Approximate values: calculated results with some random noise added.

Approximate HSE06 (0/-) defect level below the bottom of the conduction band for a vacancy–hydrogen defect pair ($\mathrm{v_{Si}}$–$\mathrm{H_{i}}$) in α-quartz SiO$_{2}$ (remark: v_Si–H_i(-1) may not be converged): 4.2 eV.
According to approximate HSE06, the (0/-) defect level below the bottom of the conduction band for the oxygen self-interstitial ($\mathrm{O_{i}}$) in alpha-quartz SiO$_{2}$ equals 3.6 eV.
For a fluorine–tantalum defect pair (FS–TaMo) in 2H-MoS$_{2}$, the approximate HSE06 (0/-) defect level below the bottom of the conduction band is 0.22 eV.
The value we adopt for the approximate HSE06 (0/-) defect level below the bottom of the conduction band of Zn on Al's site next to Zn on Al's site in wurtzite AlN (P63mc) is about 5.20 eV.
Note that the approximate HSE06 (2+/+) defect level below the bottom of the conduction band for a gallium–niobium defect pair (GaZr–NbZr) in monoclinic ZrO$_{2}$ (P2$_{1}$/c, monoclinic) (remark: the host may rearrange around Ga_Zr–Nb_Zr(+2)) is 4.89 eV.
In the approximate HSE06 description of an aluminum–yttrium defect pair (AlSi–YZr) in zircon-type ZrSiO$_{4}$ (remark: the host may rearrange around Al_Si–Y_Zr(+1)), the (+/0) defect level below the bottom of the conduction band is 6.09 eV.
System: a hafnium–zirconium defect pair (HfAl–ZrAl) in 2H-AlN; functional: approximate HSE06; (+/0) defect level below the bottom of the conduction band: about 1.1 eV.
Entry for a fluorine–fluorine defect pair (FO–FO) in β-Ga$_{2}$O$_{3}$ (C2/m, monoclinic) (remark: at or just beyond a band edge in HSE06): approximate HSE06 (2+/0) defect level below the bottom of the conduction band = about -0.05 eV.
Next is an indium–hydrogen defect pair ($\mathrm{In_{Hf}}$–$\mathrm{H_{i}}$) in baddeleyite-type HfO$_{2}$, where approximate HSE06 puts the (0/2-) defect level below the bottom of the conduction band at 1.57 eV.
In this work, the (2+/+) defect level below the bottom of the conduction band for a calcium–sulfur defect pair (CaAl–SN) in 2H-AlN at the approximate HSE06 level is about 5.62 eV.
According to approximate HSE06, the (0/-) defect level below the bottom of the conduction band for an aluminum–lithium defect pair (AlGa–LiZn) in ZnGaInO$_{4}$ (P2/m, monoclinic, ordered alloy phase) equals 2.6 eV.
When P on Si's site next to a vacancy of Si in β-Si3N4 (P63/m) (remark: the host may rearrange around P_Si–v_Si(-1); the host may rearrange around P_Si–v_Si(-2); P_Si–v_Si can rearrange into a lower defect) is treated with approximate HSE06, the (-/2-) defect level below the bottom of the conduction band is about 3.19 eV.
